Approximate values from a learned model (not simulated directly):

* KNbO3/LaY0.25Al0.75O3 heterostructure, coherently strained to (001)-oriented NdScO3: an ML model of a dielectric-dependent hybrid + spin-orbit coupling (remark: this method failed a lab check) conduction band discontinuity ΔEc (positive if higher in LaAl0.75Y0.25O3) 3.23 eV
* LaAlO3/CaTi0.75Sn0.25O3 heterostructure, coherently strained to (001)-oriented LaAl0.75Y0.25O3: an ML model of a dielectric-dependent hybrid + spin-orbit coupling (remark: this method failed a lab check) conduction band discontinuity ΔEc (positive if higher in CaSn0.25Ti0.75O3) -1.39 eV
* β-Ga0.75Al1.25O3/β-Al1.25In0.25Ga0.5O3 heterostructure, coherently strained to (010)-oriented β-AlGaO3: an ML model of a dielectric-dependent hybrid + spin-orbit coupling (remark: this method failed a lab check) conduction band discontinuity ΔEc (positive if higher in β-Al1.25In0.25Ga0.5O3) -0.65 eV
* β-AlGaO3/β-AlIn0.5Ga0.5O3 on β-Ga2O3(001): an ML model of a dielectric-dependent hybrid + spin-orbit coupling (remark: this method failed a lab check) conduction band discontinuity ΔEc (positive if higher in β-AlIn0.5Ga0.5O3) -0.75 eV
* β-Ga2O3/β-In0.5Al1.5O3 heterostructure, coherently strained to (−201)-oriented β-Al0.5Ga1.5O3: an ML model of a dielectric-dependent hybrid + spin-orbit coupling (remark: this method failed a lab check) conduction band discontinuity ΔEc (positive if higher in β-Al1.5In0.5O3) 0.96 eV
* YLu0.75Al0.25O3/SrTiO3 heterostructure, coherently strained to (001)-oriented CaTiO3: an ML model of a dielectric-dependent hybrid + spin-orbit coupling (remark: this method failed a lab check) conduction band discontinuity ΔEc (positive if higher in SrTiO3) -3.15 eV
* PbTiO3/BiAl0.5Sc0.5O3 on CaZr0.75Ti0.25O3(001): an ML model of a dielectric-dependent hybrid + spin-orbit coupling (remark: this method failed a lab check) conduction band discontinuity ΔEc (positive if higher in BiAl0.5Sc0.5O3) 0.61 eV
* PbZrO3/Sr0.5Ba0.5ZrO3 heterostructure, coherently strained to (001)-oriented SrSnO3: an ML model of a dielectric-dependent hybrid + spin-orbit coupling (remark: this method failed a lab check) conduction band discontinuity ΔEc (positive if higher in Ba0.5Sr0.5ZrO3) 0.86 eV
* LaGaO3/La0.5Y0.5Ga0.5Sc0.5O3 on SrTiO3(001): an ML model of a dielectric-dependent hybrid + spin-orbit coupling (remark: this method failed a lab check) conduction band discontinuity ΔEc (positive if higher in La0.5Y0.5Ga0.5Sc0.5O3) 1.03 eV
* KTaO3/Ag0.5K0.5NbO3 heterostructure, coherently strained to (001)-oriented SrTiO3: an ML model of a dielectric-dependent hybrid + spin-orbit coupling (remark: this method failed a lab check) conduction band discontinuity ΔEc (positive if higher in K0.5Ag0.5NbO3) -0.58 eV
* BaTi0.25Hf0.75O3/K0.5Ag0.5Ta0.5Sb0.5O3 heterostructure, coherently strained to (001)-oriented AgNbO3: an ML model of a dielectric-dependent hybrid + spin-orbit coupling (remark: this method failed a lab check) conduction band discontinuity ΔEc (positive if higher in K0.5Ag0.5Ta0.5Sb0.5O3) 0.24 eV
* SrHfO3/Ba0.5Sr0.5Zr0.75Sn0.25O3 heterostructure, coherently strained to (001)-oriented Ba0.5Ca0.5HfO3: an ML model of a dielectric-dependent hybrid + spin-orbit coupling (remark: this method failed a lab check) conduction band discontinuity ΔEc (positive if higher in Ba0.5Sr0.5Zr0.75Sn0.25O3) -0.39 eV
* PbGe0.5Hf0.5O3/LaLu0.5Sc0.5O3 heterostructure, coherently strained to (001)-oriented Ba0.5Pb0.5Sn0.5Ti0.5O3: an ML model of a dielectric-dependent hybrid + spin-orbit coupling (remark: this method failed a lab check) conduction band discontinuity ΔEc (positive if higher in LaSc0.5Lu0.5O3) 2.72 eV
* LaSc0.25Al0.75O3/Sr0.5Ba0.5TiO3 heterostructure, coherently strained to (001)-oriented PbSnO3: an ML model of a dielectric-dependent hybrid + spin-orbit coupling (remark: this method failed a lab check) conduction band discontinuity ΔEc (positive if higher in Ba0.5Sr0.5TiO3) -2.39 eV
* LaGaO3/Sr0.5Ca0.5ZrO3 on SrTiO3(001): an ML model of a dielectric-dependent hybrid + spin-orbit coupling (remark: this method failed a lab check) conduction band discontinuity ΔEc (positive if higher in Sr0.5Ca0.5ZrO3) -0.12 eV
* Sr0.5Ca0.5Hf0.75Sn0.25O3/Pb0.5Ca0.5HfO3 heterostructure, coherently strained to (001)-oriented YScO3: an ML model of a dielectric-dependent hybrid + spin-orbit coupling (remark: this method failed a lab check) conduction band discontinuity ΔEc (positive if higher in Ca0.5Pb0.5HfO3) -0.74 eV
* CaZrO3/SrSn0.75Zr0.25O3 heterostructure, coherently strained to (001)-oriented PbSnO3: an ML model of a dielectric-dependent hybrid + spin-orbit coupling (remark: this method failed a lab check) conduction band discontinuity ΔEc (positive if higher in SrZr0.25Sn0.75O3) -0.94 eV
* YInO3/KNbO3 on BiSc0.25In0.75O3(001): an ML model of a dielectric-dependent hybrid + spin-orbit coupling (remark: this method failed a lab check) conduction band discontinuity ΔEc (positive if higher in KNbO3) -1.80 eV
* PbHf0.25Ti0.75O3/BaHf0.25Ti0.75O3 on PrScO3(001): an ML model of a dielectric-dependent hybrid + spin-orbit coupling (remark: this method failed a lab check) conduction band discontinuity ΔEc (positive if higher in BaHf0.25Ti0.75O3) 0.03 eV
* β-Al0.75Ga1.25O3/β-Al1.5Ga0.5O3 on β-Al0.25Ga1.75O3(001): an ML model of a dielectric-dependent hybrid + spin-orbit coupling (remark: this method failed a lab check) conduction band discontinuity ΔEc (positive if higher in β-Al1.5Ga0.5O3) 0.65 eV
* PbSn0.25Hf0.75O3/PbTi0.75Hf0.25O3 heterostructure, coherently strained to (001)-oriented Sr0.5Pb0.5TiO3: an ML model of a dielectric-dependent hybrid + spin-orbit coupling (remark: this method failed a lab check) conduction band discontinuity ΔEc (positive if higher in PbHf0.25Ti0.75O3) -0.44 eV
* PbTiO3/LaSc0.5Ga0.5O3 heterostructure, coherently strained to (001)-oriented NdGaO3: an ML model of a dielectric-dependent hybrid + spin-orbit coupling (remark: this method failed a lab check) conduction band discontinuity ΔEc (positive if higher in LaGa0.5Sc0.5O3) 3.11 eV
* β-Al1.5In0.25Ga0.25O3/β-In0.5Al0.5GaO3 heterostructure, coherently strained to (−201)-oriented β-Al0.25Ga1.75O3: an ML model of a dielectric-dependent hybrid + spin-orbit coupling (remark: this method failed a lab check) conduction band discontinuity ΔEc (positive if higher in β-Al0.5In0.5GaO3) -0.92 eV
* SrSn0.25Zr0.75O3/Ba0.5Sr0.5Hf0.75Sn0.25O3 heterostructure, coherently strained to (001)-oriented BaHf0.75Ti0.25O3: an ML model of a dielectric-dependent hybrid + spin-orbit coupling (remark: this method failed a lab check) conduction band discontinuity ΔEc (positive if higher in Ba0.5Sr0.5Hf0.75Sn0.25O3) 0.19 eV